Predictions of a model fitted to DFT for real and hypothetical materials (not simulated directly).

ML-r2SCAN predicts that a-ZrO₂ with a crystalline MoTiN₂ overlayer, with 4.5 O/nm² at the interface (remark: a learned potential made the glass) has a unrelaxed work of separation of 4.44 J/m². ML-r2SCAN predicts that Gd₃Ba₂O₆ in I4/mmm, #139 has a bulk modulus of 98 GPa. ML-r2SCAN predicts that MgNi₅Sb in P4/mmm, #123 has a plasma frequency of 3.44 eV. an ML model of the study of adsorption in HSE06+D4 (starting from r2SCAN's structures) predicts that the (010) face of SrInSn₄ in Immm, #71 has an adsorption energy of H by HSE06+D4 of 0.22 eV.